Surrogate-model predictions for materials that may not exist (not simulated directly):

1. V8BaO21 [P-1, #2], Pd incorporated on the vanadium sublattice (Pd_V): an ML model of the study of a defect (r2SCAN, against HSE06's band edges) (remark: further charges may be stable) defect formation enthalpy at mid-gap EF under the growth conditions most favourable to the defect 2.47 eV